In0.125Al0.8125Ga0.0625Sb–CdSe0.8125Te0.1875 heterointerface, strained to InP (001) by ML-HSE06+SOC (remark: this method failed a lab check) => conduction-band offset (CdSe0.8125Te0.1875 minus In0.125Al0.8125Ga0.0625Sb) -0.92 eV
ZnS0.9375Se0.0625–GaAs0.9375P0.0625 heterointerface, strained to GaAs (001) by ML-HSE06+SOC (remark: this method failed a lab check) => conduction-band offset (GaAs0.9375P0.0625 minus ZnS0.9375Se0.0625) -0.11 eV
Al0.375Ga0.625As0.625P0.375–GaAs0.5P0.5 heterointerface, strained to GaAs (001) by ML-HSE06+SOC (remark: this method failed a lab check) => conduction-band offset (GaAs0.5P0.5 minus Al0.375Ga0.625As0.625P0.375) 0.03 eV
GaAs0.0625Sb0.9375/In0.0625Ga0.9375Sb on GaSb(110) by ML-HSE06+SOC (remark: this method failed a lab check) => conduction-band offset (In0.0625Ga0.9375Sb minus GaAs0.0625Sb0.9375) 0.08 eV
In0.375Al0.625As0.4375Sb0.5625–In0.4375Al0.5625As heterointerface, strained to GaSb (001) by ML-HSE06+SOC (remark: this method failed a lab check) => conduction-band offset (In0.4375Al0.5625As minus In0.375Al0.625As0.4375Sb0.5625) -0.39 eV
InSb–Al0.625Ga0.375As heterointerface, strained to Al0.25Ga0.75Sb (110) by ML-HSE06+SOC (remark: this method failed a lab check) => conduction-band offset (Al0.625Ga0.375As minus InSb) -0.20 eV
InAs–In0.1875Ga0.8125Sb heterointerface, strained to GaAs (001) by ML-HSE06+SOC (remark: this method failed a lab check) => conduction-band offset (In0.1875Ga0.8125Sb minus InAs) 0.66 eV
Hg0.6875Zn0.3125S–Zn0.6875Cd0.3125S heterointerface, strained to GaAs (110) by ML-HSE06+SOC (remark: this method failed a lab check) => conduction-band offset (Zn0.6875Cd0.3125S minus Hg0.6875Zn0.3125S) 1.03 eV